Predictions of a model fitted to DFT for possibly hypothetical materials (not first-principles results)

| Compound | Space group | Method | Energy of cohesion [eV atom⁻¹] |
|---|---|---|---|
| monoclinic Sr4GdIn6Bi7 | Pm | ML-r2SCAN meta-GGA | 2.93 |
| monoclinic Ag3SbI2Cl6 | C2/m | ML-r²SCAN+rVV10 | 2.56 |
| orthorhombic RbAu2BrO6 | Pnnm | ML-r2SCAN meta-GGA | 2.87 |
| orthorhombic RbAu2Ga | Cmcm | ML-r²SCAN+rVV10 | 3.11 |